All results below come from a machine-learned surrogate that estimates what the named method would give; none is a calculation or measurement. Some random noise has been added.

The ML-predicted r2SCAN+rVV10 result for the film-substrate work of separation (including relaxation, with the impurity remaining on the surface where it is more stable) of Bi(0001)/polar orthorhombic hafnia-type HfO2(110) with 4.8e14 atoms/cm² of C between film and substrate (remark: this method failed a lab check: a work of adhesion's change between two substrates) is about 0.5 J/m2.
For TaN-ended ε-Fe2N-type Ta2N(-12-11) covered first with 11.8 atoms of P per square nanometre and then with Sr(111) (remark: this method has passed no lab check, and failed one on pairs that react), the relaxed work of separation (impurity left on the energetically preferred surface) expected from ML-predicted r2SCAN+rVV10 is 2.7 J/m².
Property: relaxed work of separation (cost per unit area of detaching the film, with the impurity on the more favourable face); system: the Al(001)/rock salt-type HfC(110) junction incorporating H at an areal density of 5.5 nm^-2 (remark: not checked against measurements); ML-predicted r2SCAN value: 2.1 J/m².
ML-predicted r2SCAN+rVV10 puts the relaxed work of separation (cost per unit area of detaching the film, with the impurity on the more favourable face) for BeO(11-20) (wurtzite structure) covered first with 0.94 ML of P and then with Ta(110) (remark: this method failed a lab check: a work of adhesion's change between two substrates) at about 0.60 J/m2.
System: Pt(111) deposited over 5.1e14 O atoms per square centimetre on rutile-type RuO2(110) (remark: this method has passed no lab check, and failed one on pairs that react); functional: ML-predicted r2SCAN+rVV10; work of separation (relaxed separated slabs minus the joined interface, per unit area, with the impurity on its preferred side): 1.5 J/m2.
Evaluating the interfacial work of separation for the W(110)/rock salt-type CaO(110) junction incorporating 6.2 Mn atoms per square nanometre (remark: this method failed a lab check: a work of adhesion's change between two substrates) with ML-predicted r2SCAN+rVV10 gives 3.35 J/m2.
For reference, the ML-predicted r2SCAN+rVV10 interfacial work of separation for the Zn(0001)/B-ended W2B(001) (CuAl2 structure) interface with F at a dose of 1.2e15 cm^-2 (remark: this method has passed no lab check, and failed one on pairs that react) is 0.59 J/m².
We report the ML-predicted r2SCAN+rVV10 work of separation (relaxed separated slabs minus the joined interface, per unit area, with the impurity on its preferred side) for rutile-type ZnF2(110) covered first with 1.1e15 Cr atoms per square centimetre and then with CuAu(101) (remark: this method failed a lab check: a work of adhesion's change between two substrates) as about 1.69 J/m2.
ML-predicted r2SCAN puts the relaxed separation work (lower of the values for leaving the impurity on the film or on the substrate) for the Tl(0001)/B-ended CuAl2-type W2B(001) interface after the addition of O at 6.5 atoms per nm² (remark: not checked against measurements) at 0.4 J/m2.
Here the relaxed work of separation for N-ended ε-Fe2N-type Ta2N(11-21) covered first with N impurities at 6.9e14 cm⁻² and then with Ta(110) (remark: not checked against measurements) is given by ML-predicted r2SCAN as 2.42 J/m².
Method: ML-predicted r2SCAN; property: interfacial work of separation; structure: Pd(001) bonded to TiN(001) (rock salt structure) with S at 8.4 atoms per nm² in between (remark: not checked against measurements); value: about 0.8 J/m².
Based on ML-predicted r2SCAN, the work of separation (relaxed, with the impurity staying on whichever surface gives the lower energy) for the interface between Tl(0001) and Ti-ended Ti2AlC(0001) (211 MAX structure) containing 6.9 atoms of N per square nanometre (remark: not checked against measurements) is estimated at 1.1 J/m2.
The ML-predicted r2SCAN+rVV10 separation energy per unit area (after relaxation, impurity kept on the side that minimizes the energy) for bixbyite-type In2O3(110) coated with RuAl(110), with 2.8e14 atoms/cm² of Cl at the boundary (remark: this method failed a lab check: a work of adhesion's change between two substrates) is about 1.2 J/m².
